Values estimated by a neural network for known or invented materials (not first-principles results):

Calculations on Rb2LiLaAg6Sb6 (P4/nmm) with ML-r2SCAN+rVV10 yield a formation energy of -0.42 eV atom⁻¹. Calculations on Ca4InN (Cmcm) with ML-GGA-PBEsol yield a ρ(300 K) of 46.3 uOhm cm. Calculations on amorphous Al0.9Ba0.1O1.45 in contact with 4H-SiC with ML-r2SCAN with hybrid band edges (remark: a learned potential made the glass; this method failed a lab check) yield a conduction-edge offset (Al0.9Ba0.1O1.45 minus 4H-SiC) of 0.97 eV. Calculations on V2AlC on Si(001) with ML-r²SCAN yield an interface energy E_int of 0.80 J/m^2.